# Output of a DFT surrogate

When a neutral yttrium monovacancy in hexagonal YMg₂ [#194] (Y-rich) is calculated with ML-DFT (r2SCAN), the unrelaxed formation energy is 2.12 eV.
When a neutral oxygen monovacancy in fluorite thorium oxide (O-rich) is calculated with ML-DFT (r2SCAN), the unrelaxed formation energy is 7.0 eV.
When a neutral copper monovacancy in rhombohedral Sb₃Cu₂Al₇ [#166] (Cu-rich) is calculated with ML-DFT (r2SCAN), the unrelaxed formation energy is 0.67 eV.
We ran ML-DFT (r2SCAN) on a neutral barium monovacancy in monoclinic Ba₂Zn₈GaGe₉Au₄ [#6] (Ba-rich) and found that its unrelaxed formation energy is 3.77 eV.